Machine-learning estimates for materials that may not exist.

amorphous Al45La41B14 oxide
functional: ML-r2SCAN+rVV10
remark: a learned potential made the glass
Young's modulus: 88 GPa

amorphous B58Co22Al9Si11
functional: ML-r²SCAN
remark: a learned potential made the glass; the modulus is about 15% above a fully relaxed glass's
Young's modulus: 199 GPa

amorphous In68Si17Ge11Zr4 oxide
functional: ML-r2SCAN+rVV10
remark: a learned potential made the glass
Young's modulus: 97 GPa

amorphous Hf62Co32Zr6 oxide
functional: ML-r2SCAN+rVV10
remark: a learned potential made the glass
Young's modulus: 137 GPa

melt-quenched amorphous La–Ga–Se (67 at.% La, 22 at.% Ga and 11 at.% Se)
functional: ML-r2SCAN+rVV10
remark: a learned potential made the glass
Young's modulus: 37.4 GPa

melt-quenched amorphous Si–As–Te (35 at.% Si, 38 at.% As and 27 at.% Te)
functional: ML-r2SCAN+rVV10
remark: a learned potential made the glass
Young's modulus: 31.2 GPa

amorphous Co39Ti36P25
functional: ML-r²SCAN
remark: a learned potential made the glass; the modulus is about 15% above a fully relaxed glass's
Young's modulus: 174 GPa

amorphous Si38Al27Se35
functional: ML-r2SCAN+rVV10
remark: a learned potential made the glass
Young's modulus: 62 GPa

melt-quenched amorphous tantalum silicon oxide (Si/(Ta+Si) = 0.15)
functional: ML-r2SCAN+rVV10
remark: a learned potential made the glass
Young's modulus: 87 GPa

melt-quenched amorphous HfLiOx (Hf:Li = 61:39)
functional: ML-r2SCAN+rVV10
remark: a learned potential made the glass
Young's modulus: 124 GPa

melt-quenched amorphous In–La–Te (30 at.% In, 19 at.% La and 51 at.% Te)
functional: ML-r2SCAN+rVV10
remark: a learned potential made the glass
Young's modulus: 33.5 GPa

amorphous Nb48H18B34 at 2.374 g/cm³
functional: ML-r2SCAN+rVV10
remark: a learned potential made the glass
Young's modulus: 248 GPa

melt-quenched amorphous As–Te–Se (34 at.% As, 21 at.% Te and 45 at.% Se)
functional: ML-r2SCAN+rVV10
remark: a learned potential made the glass
Young's modulus: 16.0 GPa

amorphous W60In22Li9Hf9 oxide
functional: ML-r2SCAN+rVV10
remark: a learned potential made the glass
Young's modulus: 49.3 GPa

melt-quenched amorphous InSnGaSiOx (In:Sn:Ga:Si = 44:36:15:5)
functional: ML-r2SCAN+rVV10
remark: a learned potential made the glass
Young's modulus: 114 GPa

melt-quenched amorphous Al-Y-Si-O-N (cation ratio Al:Y:Si = 37:34:29, N/(N+O) = 0.58)
functional: ML-r2SCAN+rVV10
remark: a learned potential made the glass
Young's modulus: 150 GPa